According to ML-DFT (r2SCAN), Cr₃Nb₂O₁₂W (No. 109) has a highest LO phonon frequency at Γ of 840 cm-1.
According to ML-DFT (r2SCAN), KS₂Tl (No. 166) has a highest LO phonon frequency at Γ of 269 cm-1.
According to ML-r²SCAN+rVV10, Br₄I₂Sr₃ (No. 12) has a highest LO phonon frequency at Γ of 183 cm-1.
At the ML-DFT (r2SCAN) level, Al₃Li₃O₂₇TeW₆ (No. 15) shows a highest LO phonon frequency at Γ of 999 cm-1.
According to ML-r²SCAN+U, AcMnF5 (C2/c) has a highest LO phonon frequency at Γ of 531 cm-1.
According to ML-r²SCAN+rVV10, SmOBr (P4/nmm) has a highest LO phonon frequency at Γ of 571 cm-1.
According to ML-DFT (r2SCAN), Ca₃Ge₂O₂₂Si₃W₃ (No. 6) has a highest LO phonon frequency at Γ of 1121 cm-1.
According to ML-DFT (r2SCAN), Cd4In2Pt2S7O (P1) has a highest LO phonon frequency at Γ of 461 cm-1.